Throughout this document, values are a machine-learned model's estimates of what the named functional would produce, not calculations or measurements. Some random noise has been added.

Checked the surrogate r2SCAN segregation energy per atom (most stable interface position minus a position inside the semiconductor) for a single Ge atom replacing Si at the interface that Si(001) forms with Nb2Se (relaxed from COD 2106860) (remark: an idealized interface) and got about -0.1 eV.
Next is interstitial Ru located at the Si(001)/Mo3Ga (relaxed from COD 4003990) boundary (remark: an idealized interface), where surrogate r2SCAN puts the segregation energy (best interface site versus semiconductor bulk, negative values favour pile-up) at -2.8 eV.
The value we adopt for the surrogate r2SCAN dopant segregation energy (best interface site relative to the semiconductor interior, negative if the interface is preferred) of the B interstitial sitting between the amorphous Ga0.7La0.3O1.5 film and the Si(001) surface (remark: an idealized interface; a learned potential made the glass) is -2.9 eV.
In this work, the dopant segregation energy for an interstitial O atom at the interface between Zn (hcp) and SiGe(110) (remark: an idealized interface) at the surrogate r2SCAN level is about -1.0 eV.
This section concerns F at an interstitial site at the EuSi2/Ge(110) interface (remark: an idealized interface), whose solute segregation energy (energy with the dopant at its preferred interface site less that with it in the semiconductor) in surrogate r2SCAN is about -3.07 eV.
For Al at a site normally held by Si at the amorphous Ta0.7La0.3O2.2/Si(001) interface (remark: an idealized interface; a learned potential made the glass), surrogate r2SCAN gives the segregation energy per atom (most stable interface position minus a position inside the semiconductor) as -0.9 eV.
